ML estimates for real and hypothetical materials (not simulated directly):

We ran ML-r2SCAN on BaSc$_2$MgAu$_4$ (R$\bar{3}$m, rhombohedral) and found that its predicted band gap is 0.00 eV.